* ScZr4Ni5Sn5 (space group R3): ML-r2SCAN product of bulk resistivity and mean free path (ρ$_{0λ}$) along the optimal axis 38 ×10⁻¹⁶ Ω m²
* ScAgAs$_2$ (space group P4/nmm, #129): ML-r2SCAN product of bulk resistivity and mean free path (ρ$_{0λ}$) along the optimal axis 14 ×10⁻¹⁶ Ω m²
* BaTi$_2$Al$_{10}$Zn$_{11}$Pd (space group P4/mmm, #123): ML-r2SCAN product of bulk resistivity and mean free path (ρ$_{0λ}$) along the optimal axis 18 ×10⁻¹⁶ Ω m²
* Ba5Cr2Cu4Ag4Au5 (space group R3m): ML-r2SCAN product of bulk resistivity and mean free path (ρ$_{0λ}$) along the optimal axis 26 ×10⁻¹⁶ Ω m²
* BaSnSb$_2$ (space group Cmcm, #63): ML-r2SCAN+rVV10 product of bulk resistivity and mean free path (ρ$_{0λ}$) along the optimal axis 21 ×10⁻¹⁶ Ω m²
* YbAu$_9$Bi$_2$ (space group R$\bar{3}$m, #166): ML-r2SCAN product of bulk resistivity and mean free path (ρ$_{0λ}$) along the optimal axis 20 ×10⁻¹⁶ Ω m²
* Ti$_4$NbAl (space group P3m1, #156): ML-r2SCAN product of bulk resistivity and mean free path (ρ$_{0λ}$) along the optimal axis 20 ×10⁻¹⁶ Ω m²
* Zr$_7$Al$_2$CuNi$_8$P$_2$ (space group Pbam, #55): ML-r2SCAN product of bulk resistivity and mean free path (ρ$_{0λ}$) along the optimal axis 15 ×10⁻¹⁶ Ω m²
* NbW2O8 (space group P21/m): ML-r2SCAN product of bulk resistivity and mean free path (ρ$_{0λ}$) along the optimal axis 27 ×10⁻¹⁶ Ω m²
* TiNbGe4 (space group F222): ML-r2SCAN product of bulk resistivity and mean free path (ρ$_{0λ}$) along the optimal axis 15 ×10⁻¹⁶ Ω m²
* IrTa$_2$Nb$_3$ (space group P4/mmm, #123): ML-r2SCAN product of bulk resistivity and mean free path (ρ$_{0λ}$) along the optimal axis 6.8 ×10⁻¹⁶ Ω m²
* SnRh$_3$Te$_5$ (space group P2/m, #10): ML-r2SCAN product of bulk resistivity and mean free path (ρ$_{0λ}$) along the optimal axis 25 ×10⁻¹⁶ Ω m²
* SrN$_2$Rh$_3$ (space group P6/mmm, #191): ML-r2SCAN product of bulk resistivity and mean free path (ρ$_{0λ}$) along the optimal axis 8 ×10⁻¹⁶ Ω m²
* V$_2$In$_2$Ga$_5$Cu$_5$Te (space group Immm, #71): ML-r2SCAN product of bulk resistivity and mean free path (ρ$_{0λ}$) along the optimal axis 18 ×10⁻¹⁶ Ω m²
* Ag$_6$MnF$_{12}$ (space group R$\bar{3}$, #148): ML-r2SCAN+U product of bulk resistivity and mean free path (ρ$_{0λ}$) along the optimal axis 85 ×10⁻¹⁶ Ω m²
* Mg$_3$Ag$_6$Al$_2$ (space group P$\bar{1}$, #2): ML-r2SCAN product of bulk resistivity and mean free path (ρ$_{0λ}$) along the optimal axis 14 ×10⁻¹⁶ Ω m²
* Sr2IrO4 (space group Immm): ML-r2SCAN+U product of bulk resistivity and mean free path (ρ$_{0λ}$) along the optimal axis 14 ×10⁻¹⁶ Ω m²
* Fe2Sn3 (space group I4/mmm): ML-r2SCAN product of bulk resistivity and mean free path (ρ$_{0λ}$) along the optimal axis 15 ×10⁻¹⁶ Ω m²
* CaNi2Ga5 (space group C2/m): ML-r2SCAN product of bulk resistivity and mean free path (ρ$_{0λ}$) along the optimal axis 12 ×10⁻¹⁶ Ω m²
* La$_6$AsP$_2$Te$_3$ (space group C2/m, #12): ML-r2SCAN+rVV10 product of bulk resistivity and mean free path (ρ$_{0λ}$) along the optimal axis 25 ×10⁻¹⁶ Ω m²
* ordered CaSn$_{1.5}$Ge$_{1.5}$Rh (space group P3m1, #156): ML-r2SCAN+rVV10 product of bulk resistivity and mean free path (ρ$_{0λ}$) along the optimal axis 16 ×10⁻¹⁶ Ω m²
* Zr$_2$RhAu$_5$ (space group Pbam, #55): ML-r2SCAN product of bulk resistivity and mean free path (ρ$_{0λ}$) along the optimal axis 20 ×10⁻¹⁶ Ω m²
* Mg$_2$BiAg$_3$ (space group P4/mmm, #123): ML-r2SCAN product of bulk resistivity and mean free path (ρ$_{0λ}$) along the optimal axis 12 ×10⁻¹⁶ Ω m²
* Ca$_2$IrInC (space group P4/mmm, #123): ML-r2SCAN product of bulk resistivity and mean free path (ρ$_{0λ}$) along the optimal axis 15 ×10⁻¹⁶ Ω m²
* Hf$_2$Sn$_3$Al$_4$ (space group Fmmm, #69): ML-r2SCAN product of bulk resistivity and mean free path (ρ$_{0λ}$) along the optimal axis 13 ×10⁻¹⁶ Ω m²
* La$_5$Zn$_2$Al (space group I4/mcm, #140): ML-r2SCAN product of bulk resistivity and mean free path (ρ$_{0λ}$) along the optimal axis 24 ×10⁻¹⁶ Ω m²
* Ti$_2$NiRh (space group I4/mmm, #139): ML-r2SCAN product of bulk resistivity and mean free path (ρ$_{0λ}$) along the optimal axis 7 ×10⁻¹⁶ Ω m²
* CrRh$_6$Sn (space group C2/m, #12): ML-r2SCAN product of bulk resistivity and mean free path (ρ$_{0λ}$) along the optimal axis 13 ×10⁻¹⁶ Ω m²
* CaGaBi$_3$ (space group Amm2, #38): ML-r2SCAN+rVV10 product of bulk resistivity and mean free path (ρ$_{0λ}$) along the optimal axis 15 ×10⁻¹⁶ Ω m²
* Mg5Zn2Na (space group I4/mcm): ML-r2SCAN product of bulk resistivity and mean free path (ρ$_{0λ}$) along the optimal axis 14 ×10⁻¹⁶ Ω m²
* CoLaSe$_3$ (space group P$\bar{1}$, #2): ML-r2SCAN+rVV10 product of bulk resistivity and mean free path (ρ$_{0λ}$) along the optimal axis 97 ×10⁻¹⁶ Ω m²
* Mg4Ir2In3 (space group C2/m): ML-r2SCAN product of bulk resistivity and mean free path (ρ$_{0λ}$) along the optimal axis 14 ×10⁻¹⁶ Ω m²